Estimated by a model fitted to DFT

At the ML-predicted r²SCAN+rVV10 level, Ag(111) bonded to MgF2(110) (remark: this method failed a lab check: a work of adhesion's change between two substrates) shows a work of separation of 0.49 J/m².

At the ML-predicted r²SCAN+rVV10 level, P-3m1 Ti2O(01-11) on P-3m1 Pr2O2S(0001) (remark: this method failed a lab check: work of separation) shows a work of separation of 1.61 J/m².

According to ML-predicted r²SCAN+rVV10, a film of L12 HfIr3(111) on cubic ZrRh3(111) has a work of separation of 5.79 J/m².

According to ML-predicted r²SCAN+rVV10, Fm-3m ScSe(100) on Pm-3m KMgH3(110) (remark: this method failed a lab check: work of separation) has a work of separation of 0.96 J/m².

According to ML-predicted r²SCAN+rVV10, a film of orthorhombic LaScO3(001) on perovskite LaLuO3(001) has a work of separation of 3.13 J/m².

At the ML-predicted r²SCAN+rVV10 level, a film of cubic RbF(100) on hexagonal Nd2O3(0001) shows a work of separation of 0.36 J/m².

At the ML-predicted r²SCAN+rVV10 level, Mo(110) bonded to GaN(10−10) (remark: this method failed its lab check) shows a work of separation of 3.06 J/m².

According to ML-predicted r²SCAN+rVV10, Ni(111) on Nb2C(0001) (anti-CdI2 structure) (remark: this method has passed no lab check, and failed one on pairs that react) has a work of separation of 5.29 J/m².

According to ML-predicted r²SCAN+rVV10, a film of rhombohedral PdCoO2(01-12) on CsCl-type YbPd(110) has a work of separation of 2.52 J/m².

At the ML-predicted r²SCAN+rVV10 level, Fddd TiSi2(010) on I-42d CdGeAs2(110) (remark: this method failed a lab check: work of separation) shows a work of separation of 1.57 J/m².

At the ML-predicted r²SCAN+rVV10 level, a film of FeB-type ZrGe(001) on cubic Na2S(111) (remark: this method failed a lab check: work of separation) shows a work of separation of 0.7 J/m².

According to ML-predicted r²SCAN+rVV10, a film of cubic PtAl(111) on monoclinic TaAs2(20-1) has a work of separation of 2.4 J/m².